According to ML-r²SCAN with HSE06's shift, a-In0.6Sn0.2Mg0.14W0.06O1.62 (remark: a learned potential made the glass; this method failed a lab check) has a n at 633 nm of 2.068.

According to ML-r²SCAN with HSE06's shift, a-Al0.46Si0.46B0.08O1.73 (remark: a learned potential made the glass; this method failed a lab check) has a n at 633 nm of 1.543.

According to ML-r²SCAN with HSE06's shift, amorphous Ni92Zr8 oxynitride with 22% N (remark: a learned potential made the glass; this method failed a lab check) has a n at 633 nm of 2.178.

At the ML-r²SCAN with HSE06's shift level, a-Hf0.89Sr0.06Mg0.05Ox (remark: a learned potential made the glass; this method failed a lab check) shows a n at 633 nm of 2.055.

According to ML-r²SCAN with HSE06's shift, a-B0.72W0.28O1.92 (remark: a learned potential made the glass; this method failed a lab check) has a n at 633 nm of 1.667.

At the ML-r²SCAN with HSE06's shift level, amorphous tantalum hafnium oxynitride (Ta0.75Hf0.25O0.95N0.95) (remark: a learned potential made the glass; this method failed a lab check) shows a n at 633 nm of 2.537.

According to ML-r²SCAN with HSE06's shift, a-Ba0.9La0.1Ox (remark: a learned potential made the glass; this method failed a lab check) has a n at 633 nm of 2.009.

According to ML-r²SCAN with HSE06's shift, amorphous Te74Co26 oxide (remark: a learned potential made the glass; this method failed a lab check) has a n at 633 nm of 2.156.

According to ML-r²SCAN with HSE06's shift, a-Te0.47Pb0.24Mg0.18La0.11O1.52 (remark: a learned potential made the glass; this method failed a lab check) has a n at 633 nm of 2.099.

According to ML-r²SCAN with HSE06's shift, a-Al0.64W0.36O2.04 (remark: a learned potential made the glass; this method failed a lab check) has a n at 633 nm of 1.785.

At the ML-r²SCAN with HSE06's shift level, a-Hf0.82Nb0.15Ti0.03Ox (remark: a learned potential made the glass; this method failed a lab check) shows a n at 633 nm of 2.132.

At the ML-r²SCAN with HSE06's shift level, a-B0.66Si0.34O1.67 (remark: a learned potential made the glass; this method failed a lab check) shows a n at 633 nm of 1.462.